Pm-3m PrHg(100) on F-43m CdS(100) by ML-r2SCAN+rVV10 with HSE06 band edges (remark: this method failed a lab check; 4f levels left out) -> Schottky barrier Φn 0.0 eV